Compound & Theory & Remark & Estimated electronic band gap taking tail states into account [eV] \\
\hline
a-SiSrON (23.1 at.% Si, 18.9 at.% Sr, 43.5 at.% O and 14.5 at.% N) & ML-DFT-HSE06 & a learned potential made the glass & 4.06 \\